Machine-learning estimates, not calculations

| Formula | Space group | System | Theory | Remark | Result |
|---|---|---|---|---|---|
| α-quartz SiO2 | P3221 | F on O's site next to Li on Si's site | ML-HSE06 | shallow levels aren't counted | ε(+1/0) above the valence band maximum 1.29 eV |
| CuAu-type InGaAs2 | - | I on the As sublattice and the Mo-on-Ga substitution side by side, an ordered alloy | ML-predicted HSE06 | shallow levels aren't counted | E(+2/+1) − E_VBM 0.4 eV |
| bulk 2H-WSe2 | - | Nb occupying one W site adjacent to substitutional Ca on the W site | surrogate HSE06 | shallow levels aren't counted | thermodynamic charge transition level (0/-1) from the valence band 0.28 eV |
| wurtzite GaN | - | complex of interstitial Mn and Hf on the Ga sublattice at nearest-neighbour separation | estimated HSE06 | shallow levels aren't counted | +2/+1 charge-state transition energy above the VBM 1.78 eV |